(211)-oriented BCu₃Hf surface (space group Pm3̄m) by ML-r²SCAN+rVV10 → E_surf 2.10 J/m²
Zr2RuAl3 (space group P63/mmc), (10-10) surface by ML-r2SCAN meta-GGA → E_surf 1.73 J/m²